Within ML-r2SCAN meta-GGA, Sr3AlN3 (P1) (at a temperature of 300 K) is found to have an anharmonic phonon linewidth as a percentage of phonon frequency (weighted by heat capacity) of 2.70. Within ML-r²SCAN+U, Cs2CoMg6 (Fm-3m) (at a temperature of 300 K) is found to have an anharmonic phonon linewidth as a percentage of phonon frequency (weighted by heat capacity) of 2.99. CdGeAs2 (I-42d) (at a temperature of 300 K) was studied in ML-r2SCAN meta-GGA, where its anharmonic phonon linewidth as a percentage of phonon frequency (weighted by heat capacity) equals 1.27. Within ML-r2SCAN meta-GGA, Ba3Sr4Sn4 (Immm) (at a temperature of 300 K) is found to have an anharmonic phonon linewidth as a percentage of phonon frequency (weighted by heat capacity) of 2.52. Rb2Si2S5 (C2/c) (at a temperature of 300 K) was studied in ML-r²SCAN+rVV10, where its anharmonic phonon linewidth as a percentage of phonon frequency (weighted by heat capacity) equals 4.51. K3B3O5(OH)2 (Pnma) (at 300 K) was studied in ML-r2SCAN meta-GGA, where its anharmonic phonon linewidth as a percentage of phonon frequency (weighted by heat capacity) equals 5.96. CaZnGa2Cl5F5 (C2/c) (at a temperature of 300 K) was studied in ML-r2SCAN meta-GGA, where its anharmonic phonon linewidth as a percentage of phonon frequency (weighted by heat capacity) equals 6.19. Within ML-r2SCAN meta-GGA, Rb6Ca2MgIn2Sb6 (P-1) (at a temperature of 300 K) is found to have an anharmonic phonon linewidth as a percentage of phonon frequency (weighted by heat capacity) of 3.60. Within ML-r2SCAN meta-GGA, In4SiGeO8F4 (P-1) (at a temperature of 300 K) is found to have an anharmonic phonon linewidth as a percentage of phonon frequency (weighted by heat capacity) of 2.55. NaLiGa2Se4O16 (P-421c) (at a temperature of 300 K) was studied in ML-r2SCAN meta-GGA, where its anharmonic phonon linewidth as a percentage of phonon frequency (weighted by heat capacity) equals 4.83. Within ML-r²SCAN+rVV10, Ba3Si2P4 (C2/c) (at 300 K) is found to have an anharmonic phonon linewidth as a percentage of phonon frequency (weighted by heat capacity) of 2.50. Within ML-r2SCAN meta-GGA, BaCuO3 (P21/c) (at a temperature of 300 K) is found to have an anharmonic phonon linewidth as a percentage of phonon frequency (weighted by heat capacity) of 2.62. Ag2GaBS4 (I-4) (at a temperature of 300 K) was studied in ML-r2SCAN meta-GGA, where its anharmonic phonon linewidth as a percentage of phonon frequency (weighted by heat capacity) equals 4.08. Within ML-r²SCAN+rVV10, CaGeS2 (Pmc21) (at a temperature of 300 K) is found to have an anharmonic phonon linewidth as a percentage of phonon frequency (weighted by heat capacity) of 2.77. Within ML-r2SCAN meta-GGA, RbTbP4O12 (P21/c) (at a temperature of 300 K) is found to have an anharmonic phonon linewidth as a percentage of phonon frequency (weighted by heat capacity) of 2.41. Within ML-r²SCAN+rVV10, Ba2GeTe3 (P-3m1) (at a temperature of 300 K) is found to have an anharmonic phonon linewidth as a percentage of phonon frequency (weighted by heat capacity) of 6.43.